Estimated by a model fitted to DFT

estimated HSE06 gives a complex of Mo on the Ga sublattice and Be at a site normally held by Ga at nearest-neighbour separation in β-Ga2O3 a binding energy in the neutral charge state of 2.5 eV.

estimated r2SCAN predicts that Si_i in charge state +2 in bulk 2H-WS2 has a migration barrier of 1.32 eV.

surrogate HSE06 gives F at a Ge site next to P substituting for Ge in Ge-I a binding energy of the pair in charge state -1 of 1.34 eV.

surrogate HSE06 predicts that Na at a Si site beside Hf replacing a Si atom in beta-Si3N4 has a binding energy with pair and constituents neutral of 0.58 eV.

ML-estimated HSE06 predicts that Mg on La's site next to N on O's site in A-La2O3 has an energy released by the reaction Mg_La(-1) + N_O(+2) → Mg_La–N_O(+1) of 1.02 eV.

ML-predicted r2SCAN gives Ge_int, q = 0 in BN (zinc-blende) a rate-limiting migration barrier of 1.63 eV.

estimated HSE06 gives a Ni interstitial beside a N atom occupying an O site in monoclinic HfO2 a binding energy (positive if they attract) (N_O(-1) + Ni_i(+1) → N_O–Ni_i(0)) of 0.69 eV.

ML-predicted HSE06 predicts that the Au_Si-N_i complex in 4H-SiC (P63mc) has a binding energy (positive if they attract) (between neutral defects) of 1.98 eV.

surrogate HSE06 predicts that Ru_i in the +2 charge state in bulk 2H-MoS2 has a rate-limiting migration barrier of 1.34 eV.

ML-predicted HSE06 gives the S_O-Ni_i complex in monoclinic ZrO2 (remark: shallow levels aren't counted) a E(+4/+2) − E_VBM of 1.58 eV.

ML-HSE06 gives substitutional Te on the O site with the Ge_Al substitutional defect as its nearest neighbour in α-Al2O3 (remark: shallow levels aren't counted) a E(+2/+1) − E_VBM of 1.45 eV.

ML-estimated HSE06 gives one N atom in an interstitial position and a single Ca atom replacing Ga on neighbouring sites in wurtzite GaN (remark: shallow levels aren't counted) a ε(+1/0) above the valence band maximum of 0.96 eV.

estimated HSE06 predicts that a nearest-neighbor pair of a Cr interstitial and a Cl atom at an interstitial site in diamond (C) has a binding energy with pair and constituents neutral of 3.04 eV.

estimated HSE06 gives substitutional Si on the Y site directly beside a single K atom replacing Y in bixbyite Y2O3 (remark: shallow levels aren't counted) a transition level above valence band (-1/-3) of 5.2 eV.

surrogate HSE06 predicts that vanadium in an interstitial position neighboring iron in an interstitial position in rutile GeO2 has a binding energy (> 0 is attractive) for Fe_i^{•} + vanadium_i^{•} ⇌ (Fe_i-vanadium_i)^{••} of 0.48 eV.

ML-HSE06 gives Li on In's site next to W on In's site in InGaZnO4 (P2/m) (an ordered alloy) a binding energy, neutral complex from neutral partners of 5.47 eV.

surrogate HSE06 gives a complex of Cl replacing a Si atom and a H atom at an interstitial site in diamond cubic Si (Fd-3m) (remark: shallow levels aren't counted) a transition level for +2/+1 relative to the VBM of 0.62 eV.

ML-HSE06 predicts that the first-neighbour pair formed by Ta occupying one Be site and substitutional B on the Be site in wurtzite BeO (P63mc) (remark: shallow levels aren't counted) has an energy of the +4/+3 transition below the conduction band bottom of 7 eV.

ML-HSE06 gives the nearest-neighbour configuration of Ga on the Ti sublattice and a single Fe interstitial in rutile TiO2 (P42/mnm) an energy lowering upon pairing, Ga_Ti(0) + Fe_i(+3) → Ga_Ti–Fe_i(+3) of 0.52 eV.

ML-predicted HSE06 predicts that Ba on Sn's site next to interstitial Be in rutile SnO2 (remark: shallow levels aren't counted) has a thermodynamic +2/+1 level above the valence band of 0.19 eV.

ML-HSE06 gives the Ga_O-Sc_Cu pair in cuprite Cu2O a binding energy (positive if they attract) (Ga_O(-1) + Sc_Cu(+2) → Ga_O–Sc_Cu(+1)) of 1.81 eV.

estimated HSE06 gives a nearest-neighbor pair of a V_O vacancy and Ti in place of one Sc atom in bixbyite Sc2O3 (remark: shallow levels aren't counted) a +2/+1 thermodynamic level (from VBM) of 3.62 eV.

surrogate HSE06 gives the interstitial Ru atom in charge state +2 in ZnS (F-43m) (zinc-blende) a diffusion barrier of 1.24 eV.

ML-estimated HSE06 predicts that the As_Mg substitutional defect as a nearest neighbour of Y substituting for Mg in periclase (MgO) has a binding energy for all-neutral constituents of 2.47 eV.